Values estimated by a neural network for materials that may not exist (not calculations).

When a Te self-interstitial in cubic Cd3 Te4 Zn1 (space group P-43m, cubic) (in the growth that favours it most) is calculated with ML-r2SCAN+rVV10 with HSE06 band edges (remark: further charges may be stable), the defect formation energy E^f for a mid-gap Fermi level is 1.73 eV.

When Zn-site Li in tetragonal S1 Te1 Zn2 (space group P-4m2, tetragonal) (in the growth that favours it most) is calculated with ML-r2SCAN+rVV10 with HSE06 band edges (remark: further charges may be stable), the defect formation energy E^f for a mid-gap Fermi level is -0.10 eV.

We ran ML-r2SCAN+rVV10 with HSE06 band edges on S-site As in monoclinic Ba3 Ge2 S2 (space group P2/c, monoclinic) (in the growth that favours it most) (remark: further charges may be stable) and found that its defect formation energy E^f for a mid-gap Fermi level is 0.51 eV.

We ran ML-r2SCAN with HSE06 band edges on O-site F in orthorhombic As1 O5 Sb1 (space group P212121, orthorhombic) (in the growth that favours it most) (remark: further charges may be stable) and found that its defect formation energy E^f for a mid-gap Fermi level is -0.22 eV.